crystal & method & remark & hole barrier from the first layer into the second [eV] \\
\hline
β-Al0.75In0.5Ga0.75O3/β-Al1.5In0.5O3 on β-Al0.25In0.5Ga1.25O3(010) & an ML model of a dielectric-dependent hybrid with spin–orbit coupling & this method failed a lab check & 0.25 \\
SrGeO$_3$/Y$_{0.5}$Bi$_{0.5}$ScO$_3$ interface, coherently strained to (001)-oriented LaAlO$_3$ & an ML model of a dielectric-dependent hybrid with spin–orbit coupling & this method failed a lab check & -1.28 \\
β-(Al$_{0.625}$Ga$_{0.375}$)$_2$O$_3$/β-(Al$_{0.375}$Ga$_{0.625}$)$_2$O$_3$ interface, coherently strained to (010)-oriented β-Al$_{1.25}$In$_{0.25}$Ga$_{0.5}$O$_3$ & an ML model of a dielectric-dependent hybrid with spin–orbit coupling & this method failed a lab check & -0.09 \\
LaAl$_{0.25}$In$_{0.75}$O$_3$/Ba$_{0.5}$Sr$_{0.5}$TiO$_3$ interface, coherently strained to (001)-oriented KTa$_{0.75}$Nb$_{0.25}$O$_3$ & an ML model of a dielectric-dependent hybrid with spin–orbit coupling & this method failed a lab check & -0.13 \\
β-Al$_{0.75}$In$_{0.5}$Ga$_{0.75}$O$_3$/β-(Al$_{0.125}$Ga$_{0.875}$)$_2$O$_3$ interface, coherently strained to (010)-oriented β-In$_{0.25}$Ga$_{1.75}$O$_3$ & an ML model of a dielectric-dependent hybrid with spin–orbit coupling & this method failed a lab check & -0.03 \\
BaSnO$_3$/SrZr$_{0.25}$Ti$_{0.75}$O$_3$ interface, coherently strained to (001)-oriented GdScO$_3$ & an ML model of a dielectric-dependent hybrid with spin–orbit coupling & this method failed a lab check & -0.61 \\
KTaO$_3$/SrSnO$_3$ interface, coherently strained to (001)-oriented LaAl$_{0.75}$Sc$_{0.25}$O$_3$ & an ML model of a dielectric-dependent hybrid with spin–orbit coupling & this method failed a lab check & 0.40 \\
CaSnO3/SrHf0.25Sn0.75O3 on Ba0.5Sr0.5HfO3(001) & an ML model of a dielectric-dependent hybrid with spin–orbit coupling & this method failed a lab check & -0.04 \\
PbSnO3/NaTa0.5Sb0.5O3 on SrTiO3(001) & an ML model of a dielectric-dependent hybrid with spin–orbit coupling & this method failed a lab check & 1.22 \\
Sr$_{0.5}$Pb$_{0.5}$HfO$_3$/YLuO$_3$ interface, coherently strained to (001)-oriented SrSnO$_3$ & an ML model of a dielectric-dependent hybrid with spin–orbit coupling & this method failed a lab check & 0.24 \\
SrZr$_{0.5}$Ti$_{0.5}$O$_3$/PbSnO$_3$ interface, coherently strained to (001)-oriented PrScO$_3$ & an ML model of a dielectric-dependent hybrid with spin–orbit coupling & this method failed a lab check & -0.72 \\
β-(In$_{0.125}$Ga$_{0.875}$)$_2$O$_3$/β-AlGaO$_3$ interface, coherently strained to ($\bar{2}$01)-oriented β-Al$_{0.25}$Ga$_{1.75}$O$_3$ & an ML model of a dielectric-dependent hybrid with spin–orbit coupling & this method failed a lab check & 0.33 \\
LaAl$_{0.5}$Sc$_{0.5}$O$_3$/K$_{0.5}$Na$_{0.5}$NbO$_3$ interface, coherently strained to (001)-oriented K$_{0.5}$Na$_{0.5}$TaO$_3$ & an ML model of a dielectric-dependent hybrid with spin–orbit coupling & this method failed a lab check & -0.14 \\
KNb$_{0.5}$Sb$_{0.5}$O$_3$/PbTi$_{0.5}$Ge$_{0.5}$O$_3$ interface, coherently strained to (001)-oriented SrTiO$_3$ & an ML model of a dielectric-dependent hybrid with spin–orbit coupling & this method failed a lab check & -1.47 \\
PbHfO$_3$/SrSnO$_3$ interface, coherently strained to (001)-oriented K$_{0.5}$Na$_{0.5}$NbO$_3$ & an ML model of a dielectric-dependent hybrid with spin–orbit coupling & this method failed a lab check & 1.50 \\
Ca$_{0.5}$Pb$_{0.5}$SnO$_3$/KTaO$_3$ interface, coherently strained to (001)-oriented BiScO$_3$ & an ML model of a dielectric-dependent hybrid with spin–orbit coupling & this method failed a lab check & 0.67 \\
β-Al1.25Ga0.75O3/β-Al0.5Ga1.5O3 on β-Al1.25Ga0.75O3(010) & an ML model of a dielectric-dependent hybrid with spin–orbit coupling & this method failed a lab check & -0.15 \\
β-In0.25Ga1.75O3/β-Al1.5In0.5O3 on β-AlGaO3(010) & an ML model of a dielectric-dependent hybrid with spin–orbit coupling & this method failed a lab check & 0.22 \\
PbSn$_{0.25}$Ti$_{0.75}$O$_3$/Ba$_{0.5}$Ca$_{0.5}$Zr$_{0.75}$Ge$_{0.25}$O$_3$ interface, coherently strained to (001)-oriented Ba$_{0.5}$Sr$_{0.5}$Zr$_{0.75}$Hf$_{0.25}$O$_3$ & an ML model of a dielectric-dependent hybrid with spin–orbit coupling & this method failed a lab check & 1.17 \\
LaGaO3/K0.5Na0.5TaO3 on NdGaO3(001) & an ML model of a dielectric-dependent hybrid with spin–orbit coupling & this method failed a lab check & 0.12 \\
PbGeO$_3$/NaSbO$_3$ interface, coherently strained to (001)-oriented KNbO$_3$ & an ML model of a dielectric-dependent hybrid with spin–orbit coupling & this method failed a lab check & 1.43 \\
SrZr$_{0.5}$Sn$_{0.5}$O$_3$/YAl$_{0.5}$Lu$_{0.5}$O$_3$ interface, coherently strained to (001)-oriented YAl$_{0.5}$Lu$_{0.5}$O$_3$ & an ML model of a dielectric-dependent hybrid with spin–orbit coupling & this method failed a lab check & -0.85 \\
Sr$_{0.5}$Pb$_{0.5}$TiO$_3$/LaScO$_3$ interface, coherently strained to (001)-oriented SrTiO$_3$ & an ML model of a dielectric-dependent hybrid with spin–orbit coupling & this method failed a lab check & 1.01 \\
NaSbO$_3$/CaHf$_{0.25}$Sn$_{0.75}$O$_3$ interface, coherently strained to (001)-oriented LSAT & an ML model of a dielectric-dependent hybrid with spin–orbit coupling & this method failed a lab check & -0.27 \\
PbTiO$_3$/CaHf$_{0.75}$Ge$_{0.25}$O$_3$ interface, coherently strained to (001)-oriented BaSnO$_3$ & an ML model of a dielectric-dependent hybrid with spin–orbit coupling & this method failed a lab check & 1.36 \\
β-(Al$_{0.75}$Ga$_{0.25}$)$_2$O$_3$/β-(Al$_{0.625}$Ga$_{0.375}$)$_2$O$_3$ interface, coherently strained to (010)-oriented β-Al$_{0.25}$Ga$_{1.75}$O$_3$ & an ML model of a dielectric-dependent hybrid with spin–orbit coupling & this method failed a lab check & -0.07 \\
KTa$_{0.75}$Nb$_{0.25}$O$_3$/SrHf$_{0.75}$Ti$_{0.25}$O$_3$ interface, coherently strained to (001)-oriented CaZrO$_3$ & an ML model of a dielectric-dependent hybrid with spin–orbit coupling & this method failed a lab check & 0.22 \\
β-Ga2O3/β-AlInO3 on β-Al0.5In0.5GaO3(−201) & an ML model of a dielectric-dependent hybrid with spin–orbit coupling & this method failed a lab check & -0.21 \\
La$_{0.5}$Y$_{0.5}$Al$_{0.5}$Sc$_{0.5}$O$_3$/BaSn$_{0.25}$Ti$_{0.75}$O$_3$ interface, coherently strained to (001)-oriented GdGaO$_3$ & an ML model of a dielectric-dependent hybrid with spin–orbit coupling & this method failed a lab check & -0.03 \\
SrHfO3/SrSnO3 on SrTiO3(001) & an ML model of a dielectric-dependent hybrid with spin–orbit coupling & this method failed a lab check & 0.33 \\
Ba0.5Pb0.5TiO3/SrTiO3 on YLuO3(001) & an ML model of a dielectric-dependent hybrid with spin–orbit coupling & this method failed a lab check & 0.45 \\
β-Al$_{0.25}$In$_{0.25}$Ga$_{1.5}$O$_3$/β-AlGaO$_3$ interface, coherently strained to (010)-oriented β-Al$_{0.25}$Ga$_{1.75}$O$_3$ & an ML model of a dielectric-dependent hybrid with spin–orbit coupling & this method failed a lab check & 0.03 \\